Predictions of a model fitted to DFT for materials that may not exist:

| Formula | Space group | Case | Method | Remark | Result |
|---|---|---|---|---|---|
| La3CuSiS7 | P63, no. 173 | copper-on-sulfur antisite, in the growth environment that most promotes this defect | ML-r2SCAN with HSE06 band edges | further charges may be stable | defect formation energy E^f for a mid-gap Fermi level 1.57 eV |
| antimony tetroxide | P21/c, no. 14 | tellurium replacing oxygen, in the growth environment that most promotes this defect | ML-r2SCAN with HSE06 band edges | further charges may be stable | defect formation energy E^f for a mid-gap Fermi level 3.36 eV |
| Mg3Zn2O5 | Cmc21, no. 36 | hydrogen interstitial | an ML model of the study of a defect (r2SCAN, against HSE06's band edges, with one trapped carrier's self-interaction removed) | further charges may be stable | E_f(defect) at EF = (EV + EC)/2 for the most favorable chemical potentials 0.62 eV |
| lanthanum oxide | P-3m1, no. 164 | hydrogen interstitial | an ML model of the study of a defect (r2SCAN, against HSE06's band edges) | further charges may be stable | E_f(defect) at EF = (EV + EC)/2 for the most favorable chemical potentials 1.00 eV |
| GeSi7 | P-43m, no. 215 | palladium interstitial | an ML model of the study of a defect (r2SCAN, against HSE06's band edges) | further charges may be stable | E_f(defect) at EF = (EV + EC)/2 for the most favorable chemical potentials 1.97 eV |
| SbPPtO6 | P-42m | P vacancy, in the growth that favours it most | ML-r2SCAN with HSE06 band edges | further charges may be stable | defect formation energy E^f for a mid-gap Fermi level 3.80 eV |
| Sr2VO4F | C2/c | Cl on V's site, in the growth that favours it most | ML-r2SCAN+rVV10 with HSE06 band edges | further charges may be stable | defect formation energy E^f for a mid-gap Fermi level 4.62 eV |
| ScB3O6 | P-1, no. 2 | interstitial oxygen | an ML model of the study of a defect (r2SCAN, against HSE06's band edges) | further charges may be stable | E_f(defect) at EF = (EV + EC)/2 for the most favorable chemical potentials 1.08 eV |